PRbS4Sn in Pnma, No. 62 by ML-r²SCAN+rVV10 → estimated Eg^dir (with SOC) 2.12 eV
AgCaLaS2Te in Cmcm, No. 63 by ML-HSE06 hybrid DFT → estimated Eg^dir (with SOC) 1.83 eV
AgCsF6Pt in P312, No. 149 by ML-r2SCAN meta-GGA → estimated Eg^dir (with SOC) 2.62 eV
CsF6LiSbTl in R-3, No. 148 by ML-HSE06 hybrid DFT → estimated Eg^dir (with SOC) 5.12 eV
Ag5TaO5 in C2/m by ML-HSE06 hybrid DFT → estimated Eg^dir (with SOC) 1.55 eV
F8Na5Zn in I-4, No. 82 by ML-HSE06 hybrid DFT → estimated Eg^dir (with SOC) 2.12 eV
AgO8S2Sb in R-3, No. 148 by ML-HSE06 hybrid DFT → estimated Eg^dir (with SOC) 4.79 eV
AlMnPtTi in F-43m, No. 216 by ML-r2SCAN meta-GGA → estimated Eg^dir (with SOC) 0.70 eV
Bi2Ca2Cd2Cl19Cs4Fr in C2/m, No. 12 by ML-HSE06 hybrid DFT → estimated Eg^dir (with SOC) 3.87 eV
Bi3InS6 in R3m by ML-GW (G₀W₀@r²SCAN) → estimated Eg^dir (with SOC) 1.10 eV
CsO6SbW in Ima2, No. 46 by ML-HSE06 hybrid DFT → estimated Eg^dir (with SOC) 4.41 eV
SMoO6 in R3m by ML-GW (G₀W₀@r²SCAN) → estimated Eg^dir (with SOC) 4.13 eV
GaInS3TeZn in P1, No. 1 by ML-HSE06 hybrid DFT → estimated Eg^dir (with SOC) 2.34 eV
CsOTeTl in R-3m, No. 166 by ML-HSE06 hybrid DFT → estimated Eg^dir (with SOC) 1.00 eV
C4H8Cl3GaO in Cmm2, No. 35 by ML-HSE06 hybrid DFT → estimated Eg^dir (with SOC) 6.37 eV
KO3RbSn2 in R-3m, No. 166 by ML-r²SCAN+rVV10 → estimated Eg^dir (with SOC) 1.14 eV
I6SbTl2Y in P-1, No. 2 by ML-r²SCAN+rVV10 → estimated Eg^dir (with SOC) 1.83 eV
CsLaTe4 in P4/nbm, No. 125 by ML-HSE06 hybrid DFT → estimated Eg^dir (with SOC) 1.62 eV
Br4Cl4HfZr in Cm, No. 8 by ML-HSE06 hybrid DFT → estimated Eg^dir (with SOC) 3.86 eV
LaNbO4 in C2/c by ML-r2SCAN meta-GGA → estimated Eg^dir (with SOC) 4.41 eV
At4K2Mg in I4/mmm, No. 139 by ML-HSE06 hybrid DFT → estimated Eg^dir (with SOC) 1.99 eV
F8Li5Tl in P-1, No. 2 by ML-HSE06 hybrid DFT → estimated Eg^dir (with SOC) 5.62 eV
Br6CdPb2 in P-3, No. 147 by ML-HSE06 hybrid DFT → estimated Eg^dir (with SOC) 3.41 eV
BCs3O3 in R-3c, No. 167 by ML-r2SCAN meta-GGA → estimated Eg^dir (with SOC) 3.02 eV
Sm4GaSbS9 in Aea2 by ML-HSE06 hybrid DFT (remark: 4f levels left out) → estimated Eg^dir (with SOC) 3.12 eV
Bi4Cu3Sc3 in I-43d, No. 220 by ML-HSE06 hybrid DFT → estimated Eg^dir (with SOC) 0.50 eV
As2SrZn2 in I4/mmm, No. 139 by ML-HSE06 hybrid DFT → estimated Eg^dir (with SOC) 0.67 eV
Cs3Hg2O6Pa in P-3m1, No. 164 by ML-r2SCAN meta-GGA → estimated Eg^dir (with SOC) 2.70 eV
GeP2Sr5 in C2, No. 5 by ML-HSE06 hybrid DFT → estimated Eg^dir (with SOC) 0.83 eV
AsFMgSr in P4/nmm, No. 129 by ML-r²SCAN+rVV10 → estimated Eg^dir (with SOC) 1.99 eV
Ca2H3I in P-3m1, No. 164 by ML-HSE06 hybrid DFT → estimated Eg^dir (with SOC) 2.99 eV